* GaCoB4O9 in P-3m1, no. 164, interstitial oxygen (O_i): ML-DD-RSH-CAM (remark: further charges may be stable) transition level above valence band (+1/0) 2.07 eV